Estimates for ideal, clean interfaces

molybdenum diphosphide (010) grown on lanthanum dihydride (111) by ML-r²SCAN+rVV10 -> work of separation 2 J/m²
barium zirconate (100) grown on silver phosphate (100) by ML-r²SCAN+rVV10 -> work of separation 1.6 J/m²
P6/mmm YSi2(11-20) on Fm-3m ScAs(100) by ML-r²SCAN+rVV10 -> work of separation 0.9 J/m²
sodium(110) on diniobium carbide (01−12) by ML-r²SCAN+rVV10 (remark: this method has passed no lab check, and failed one on pairs that react) -> work of separation 1.1 J/m²
R-3m MoB2(10-14) on P63/mmc PdTe(10-10) by ML-r²SCAN+rVV10 -> work of separation 1.6 J/m²
LaZn(111) grown on SmSI(0001) by ML-r²SCAN+rVV10 (remark: this method failed a lab check: work of separation) -> work of separation 1 J/m²
Fd-3m LiGa(100) on P6/mmm TaB2(10-12) by ML-r²SCAN+rVV10 -> work of separation 3 J/m²
R-3m MoB2(01-12) on Fm-3m YP(100) by ML-r²SCAN+rVV10 -> work of separation 2.1 J/m²
P4132 Nb3Al2C(100) on P63/mmc Lu(10-10) by ML-r²SCAN+rVV10 -> work of separation 3.5 J/m²
Pd2B(101) grown on AlInP2(112) [zincblende (110)] by ML-r²SCAN+rVV10 (remark: this method failed a lab check: work of separation) -> work of separation 1.6 J/m²
HoHg(110) grown on KYS2(10-14) by ML-r²SCAN+rVV10 (remark: this method failed a lab check: work of separation) -> work of separation 1 J/m²
Cu2SnTe3(010) grown on Nb3Si2(110) by ML-r²SCAN+rVV10 -> work of separation 2.4 J/m²